crystal  space group  theory  result
niobium trifluoride (NbF<sub>3</sub>)  C2/m  ML-r²SCAN+rVV10  predicted direct-gap volume deformation potential a<sub>V</sub> 0.1 eV
ordered AgIn<sub>0.5</sub>Al<sub>0.5</sub>SSe  C2  ML-r²SCAN+rVV10 and r²SCAN  hole Fröhlich parameter α<sub>h</sub> 1.1
ordered Sr<sub>0.25</sub>Ca<sub>0.75</sub>YSi<sub>2</sub>  Pbam  ML-r2SCAN meta-GGA  optical absorption per unit volume of a small spherical particle in water between 700 and 1350 nm 6.5 μm²/μm³
Y<sub>2</sub>SiWO<sub>8</sub>  I-4  ML-HSE06 hybrid DFT  reflectivity below the band gap 0.10